Estimated by a model fitted to DFT

compound & symmetry & system & method & remark & result \\
\hline
wurtzite AlN & - & complex formed by a Ga substitutional on N and a Sn substitutional on Al (GaN–SnAl) & estimated DFT-HSE06 & - & binding energy (positive if they attract) (Ga_N(-2) + Sn_Al(-1) → Ga_N–Sn_Al(-3)) 0.57 eV \\
4H-SiC & #186 & complex formed by an Al substitutional on C and a Sb substitutional on C (AlC–SbC) & ML-estimated DFT-HSE06 & shallow levels aren't counted & transition level above valence band (+1/0) 1.33 eV \\